Machine-learning estimates, not calculations

* cubic Y2O3 [Ia-3], nearest-neighbor pair of sulfur replacing an oxygen atom and iodine substituting for oxygen: surrogate HSE06 binding energy with pair and constituents neutral 0.58 eV
* hexagonal La2O3, substitutional C on the O site and the Sc-on-La substitution on neighbouring sites: ML-estimated HSE06 E_B (neutral) 0.71 eV
* 2H-WSe2 [P63/mmc], C substituting for W paired with F replacing a Se atom: ML-predicted HSE06 (remark: shallow levels aren't counted) (+1/0) level measured from the valence band maximum 0.04 eV
* quartz-type GeO2, complex of P on the Ge sublattice and a single S atom replacing O at nearest-neighbour separation: estimated HSE06 defect-pair binding energy for P_Ge(+1) + S_O(0) → P_Ge–S_O(+1) -0.08 eV
* monoclinic ZrO2, Ti_Zr-N_i pair: ML-estimated HSE06 fixed-charge binding energy for Ti_Zr(0) + N_i(+1) → Ti_Zr–N_i(+1) 0.51 eV
* bulk hexagonal BN, 1NN complex of Mo occupying one B site with O occupying one N site: ML-predicted HSE06 binding energy (attraction positive) for Mo_B(-1) + O_N(+1) → Mo_B–O_N(0) 3.18 eV
* α-quartz SiO2, missing Si atom beside a Lu_Si substitution: surrogate HSE06 association energy for Lu_Si(-1) + v_Si(-4) → Lu_Si–v_Si(-5) -1.03 eV
* bulk 2H-MoS2, As_Mo-P_Mo complex: estimated HSE06 charge-neutral pair binding energy 0.48 eV
* LiTaO3, As interstitial with charge +3, rhombohedral: ML-predicted r2SCAN migration barrier 1.82 eV
* theta-Al2O3, nearest-neighbor pair of Na in place of one Al atom and B in place of one Al atom: surrogate HSE06 binding energy (positive if they attract) (B_Al(+1) + Na_Al(0) → B_Al–Na_Al(+1)) 1 eV
* fluorite CaF2, C_F-N_F complex: estimated HSE06 binding energy associated with C_F(+5) + N_F(+2) → C_F–N_F(+7) -1.26 eV
* ZnO [P63mc], Pt_int in charge state +2, wurtzite: estimated r2SCAN migration barrier 1.24 eV